Machine-learning estimates, not calculations

- C(110) (diamond type) with an Ir(001) overlayer: surrogate r²SCAN+rVV10 (remark: this method failed its lab check) interfacial work of separation 4.91 J/m2
- MoSi2-type TaNi2(001)/monoclinic Nb2Se(001) interface: surrogate r²SCAN+rVV10 interfacial work of separation 2.23 J/m2
- B2 TiTc(100)/tetragonal Zr3GeO8(001) interface: surrogate r²SCAN+rVV10 (remark: this method failed a lab check: work of separation) interfacial work of separation 2.84 J/m2
- Fm-3m Co2MnAl(100) on Fm-3m HfN(100): surrogate r²SCAN+rVV10 interfacial work of separation 3.03 J/m2
- orthorhombic W2C(010)/orthorhombic KO(111) interface: surrogate r²SCAN+rVV10 (remark: this method failed a lab check: work of separation) interfacial work of separation 0.65 J/m2
- tetragonal W5Si3(110)/bcc Na(110) interface: surrogate r²SCAN+rVV10 interfacial work of separation 1.54 J/m2
- α-MoB(001)/SiO2(001) [P41212] interface: surrogate r²SCAN+rVV10 (remark: this method failed a lab check: work of separation) interfacial work of separation 1.86 J/m2
- cubic ZrIr3(100)/tetragonal ThOS(001) interface: surrogate r²SCAN+rVV10 (remark: this method failed a lab check: work of separation) interfacial work of separation 2.95 J/m2
- hexagonal Be(0001)/orthorhombic Ca2Si(100) interface: surrogate r²SCAN+rVV10 (remark: this method failed a lab check: work of separation) interfacial work of separation 1.28 J/m2
- Cu3Au(111) on BiOCl(001) (matlockite structure): surrogate r²SCAN+rVV10 (remark: this method failed a lab check: a work of adhesion's change between two substrates) interfacial work of separation 0.51 J/m2
- P-62m Pd2Si(0001) on Fm-3m LaBi(100): surrogate r²SCAN+rVV10 interfacial work of separation 1.73 J/m2
- CsCl-type HoHg(110)/post-perovskite CaPtO3(010) interface: surrogate r²SCAN+rVV10 (remark: this method failed a lab check: work of separation) interfacial work of separation 4.64 J/m2
- monoclinic Ni3Sn4(100)/orthorhombic Cu3Ge(001) interface: surrogate r²SCAN+rVV10 interfacial work of separation 2.66 J/m2
- bcc Cs(100)/β-BeO2H2(011) interface: surrogate r²SCAN+rVV10 (remark: this method failed a lab check: work of separation) interfacial work of separation 0.33 J/m2
- tetragonal MnPd(110)/orthorhombic Ta3N5(001) interface: surrogate r²SCAN+rVV10 (remark: this method failed a lab check: work of separation) interfacial work of separation 2.2 J/m2
- C49-structured HfSi2(111) with a Pd(111) overlayer: surrogate r²SCAN+rVV10 (remark: this method has passed no lab check, and failed one on pairs that react) interfacial work of separation 4.27 J/m2
- TiO2(110) (brookite type) with a Cd(0001) overlayer: surrogate r²SCAN+rVV10 (remark: this method failed a lab check: a work of adhesion's change between two substrates) interfacial work of separation 0.55 J/m2
- tetragonal TiAl3(112)/fcc Pt(111) interface: surrogate r²SCAN+rVV10 interfacial work of separation 5.43 J/m2
- hexagonal Ti(0001)/cubic LaMg(111) interface: surrogate r²SCAN+rVV10 interfacial work of separation 2.58 J/m2
- antifluorite-structured Li2O(111) with an Ag(001) overlayer: surrogate r²SCAN+rVV10 (remark: this method failed a lab check: a work of adhesion's change between two substrates) interfacial work of separation 0.67 J/m2
- B2 YAg(100)/tetragonal Mo5Ge3(100) interface: surrogate r²SCAN+rVV10 interfacial work of separation 2.96 J/m2
- Pnma Ni2Ge(001) on R3m KNO3(11-20): surrogate r²SCAN+rVV10 (remark: this method failed a lab check: work of separation) interfacial work of separation 0.81 J/m2
- tetragonal NbAs(103)/fcc Pd(110) interface: surrogate r²SCAN+rVV10 interfacial work of separation 3.11 J/m2
- cuprite Cu2O(110)/cubic InAs(110) interface: surrogate r²SCAN+rVV10 interfacial work of separation 1.27 J/m2
- orthorhombic CoGe2(111)/cubic Mg2Ge(111) interface: surrogate r²SCAN+rVV10 (remark: this method failed a lab check: work of separation) interfacial work of separation 1.14 J/m2
- Fd-3m LiGa(100) on R-3m Bi3Se4(0001): surrogate r²SCAN+rVV10 interfacial work of separation 1.21 J/m2
- hexagonal Zn(0001)/tetragonal YSi2(103) interface: surrogate r²SCAN+rVV10 interfacial work of separation 1.17 J/m2
- hexagonal VP(10-10)/cubic KHgF3(100) interface: surrogate r²SCAN+rVV10 (remark: this method failed a lab check: work of separation) interfacial work of separation 2.13 J/m2
- Fm-3m Cu(100) on Pnma GaO2H(100): surrogate r²SCAN+rVV10 (remark: this method failed a lab check: work of separation) interfacial work of separation 0.7 J/m2
- Ru-ended caesium chloride-structured RuSi(111) with a Ca(001) overlayer: surrogate r²SCAN+rVV10 (remark: this method has passed no lab check, and failed one on pairs that react) interfacial work of separation 2.76 J/m2
- cubic Fe4N(110)/tetragonal Hf3Ge2(100) interface: surrogate r²SCAN+rVV10 interfacial work of separation 3.97 J/m2
- orthorhombic Ti6Ge5(110)/hexagonal TiSe(10-10) interface: surrogate r²SCAN+rVV10 interfacial work of separation 1.74 J/m2